{"formula": "YRh₂Ge", "sg": "Pmmn", "xc": "ML-r2SCAN meta-GGA", "minimum Drude plasma frequency over polarization directions [eV]": 2.27}
{"formula": "Ba₃SrCu₄Sn₈PdPt₃", "sg": "I4̄m2", "xc": "ML-r2SCAN meta-GGA", "R(650 nm) [%]": 54.9}